| compound | functional | remark | φ<sub>Bn</sub> [eV] |
|---|---|---|---|
| single-layer bismuth selenide on a cobalt(10-10) electrode | ML-r²SCAN+rVV10 with HSE06 band edges | this method failed a lab check | -0.6 |
| single-layer zirconium trisulfide on a palladium(110) electrode | ML-r²SCAN+rVV10 with HSE06 band edges | this method failed a lab check | 0.5 |
| single-layer gallium(II) sulfide on a nickel disilicide (110) electrode | ML-r²SCAN+rVV10 with HSE06 band edges | this method failed a lab check | 1.1 |
| single-layer gallium telluride on a zirconium silicon sulfide electrode | ML-r²SCAN+rVV10 with HSE06 band edges | this method failed a lab check | 1.2 |
| single-layer MoSi<sub>2</sub>N<sub>4</sub> on a zinc(10-10) electrode | ML-r²SCAN+rVV10 with HSE06 band edges | this method failed a lab check | 0.6 |
| single-layer WSSe (S side down) on a tin(100) electrode | ML-r²SCAN+rVV10 with HSE06 band edges | this method failed a lab check | 0.5 |
| single-layer WSi<sub>2</sub>N<sub>4</sub> on an antimony(0001) electrode | ML-r²SCAN+rVV10 with HSE06 band edges | this method failed a lab check | 1.2 |
| single-layer α-In<sub>2</sub>Se<sub>3</sub> (octahedral indium down) on an iridium(111) electrode | ML-r²SCAN+rVV10 with HSE06 band edges | this method failed a lab check | -0.3 |
| single-layer palladium disulfide on a zirconium silicon selenide electrode | ML-r²SCAN+rVV10 with HSE06 band edges | this method failed a lab check | 0.9 |
| single-layer hafnium diselenide on a vanadium ditelluride electrode | ML-r²SCAN+rVV10 with HSE06 band edges | this method failed a lab check | 0.3 |
| monolayer WSSe (Se side down) on Td-WTe2 | ML-r²SCAN+rVV10 with HSE06 band edges | this method failed a lab check | 1.3 |
| single-layer molybdenum diselenide on a tungsten disilicide (110) electrode | ML-r²SCAN+rVV10 with HSE06 band edges | this method failed a lab check | 0.6 |
| single-layer germanium monosulfide on a purple plague (111) electrode | ML-r²SCAN+rVV10 with HSE06 band edges | this method failed a lab check | 1.0 |
| monolayer PtSe2 on Rh(100) | ML-r²SCAN+rVV10 with HSE06 band edges | this method failed a lab check | 1.1 |
| single-layer molybdenum disulfide on a platinum(110) electrode | ML-r²SCAN+rVV10 with HSE06 band edges | this method failed a lab check | 0.9 |
| single-layer α-In<sub>2</sub>Se<sub>3</sub> (octahedral indium down) on an aluminum(100) electrode | ML-r²SCAN+rVV10 with HSE06 band edges | this method failed a lab check | 0.0 |
| single-layer hafnium diselenide on a Ta<sub>2</sub>Se electrode | ML-r²SCAN+rVV10 with HSE06 band edges | this method failed a lab check | 0.2 |
| single-layer palladium disulfide on a bismuth(01-12) electrode | ML-r²SCAN+rVV10 with HSE06 band edges | this method failed a lab check | 0.5 |
| single-layer bismuth telluride on a rhodium ditelluride electrode | ML-r²SCAN+rVV10 with HSE06 band edges | this method failed a lab check | -0.2 |
| monolayer GaS on Y(0001) | ML-r²SCAN+rVV10 with HSE06 band edges | this method failed a lab check | 1.6 |
| single-layer germanium monosulfide on a silver(100) electrode | ML-r²SCAN+rVV10 with HSE06 band edges | this method failed a lab check | 0.8 |
| single-layer bismuth oxyiodide on a vanadium nitride (100) electrode | ML-r²SCAN+rVV10 with HSE06 band edges | this method failed a lab check | -0.5 |
| single-layer platinum diselenide on a tin(100) electrode | ML-r²SCAN+rVV10 with HSE06 band edges | this method failed a lab check | 0.7 |
| monolayer PtTe2 on Mo(100) | ML-r²SCAN+rVV10 with HSE06 band edges | this method failed a lab check | 1.2 |
| single-layer tin monosulfide on a scandium(0001) electrode | ML-r²SCAN+rVV10 with HSE06 band edges | this method failed a lab check | 0.9 |
| single-layer bismuth oxybromide on an arsenic(01-12) electrode | ML-r²SCAN+rVV10 with HSE06 band edges | this method failed a lab check | -0.2 |
| single-layer hafnium disulfide on a Ti<sub>3</sub>C<sub>2</sub>Cl<sub>2</sub> electrode | ML-r²SCAN+rVV10 with HSE06 band edges | this method failed a lab check | 0.2 |
| monolayer Bi2Te3 on NiAl(110) | ML-r²SCAN+rVV10 with HSE06 band edges | this method failed a lab check | -0.7 |
| single-layer molybdenum diselenide on an iridium(110) electrode | ML-r²SCAN+rVV10 with HSE06 band edges | this method failed a lab check | 0.9 |
| single-layer indium monoselenide on a copper(111) electrode | ML-r²SCAN+rVV10 with HSE06 band edges | this method failed a lab check | 0.2 |
| single-layer WSSe (Se side down) on a cobalt(10-10) electrode | ML-r²SCAN+rVV10 with HSE06 band edges | this method failed a lab check | 0.9 |